Estimates, from a fitted model

# ML-estimated band gap E_g [electron volts]; ML-estimated modulus of compression [GPa]; ML-estimated static dielectric constant
silver cerium cesium sulfide (AgCeCsS₃) | 1.8, 31, 11.8
CsPb0.46Ge0.54Cl3 | 2.7, 21, 14.1
calcium strontium oxide (Ca₀.₁₅Sr₀.₈₅O) | 5.6, 100, 14.7
ZnInAsO | 1.0, 78, 16.2
cadmium titanium sulfide (CdTiS₃) | 1.1, 71, 42.2
rubidium zirconium mercury sulfide (Rb₂Zr₂Hg₃S₈) | 2.4, 28, 18.0
monoclinic Cs₂MnSiSe₅ (P2₁/c) | 2.0, 16, 8.2
calcium bismuth indium selenide (Ca₀.₀₁Bi₀.₉₉InSe₃) | 0.9, 38, 54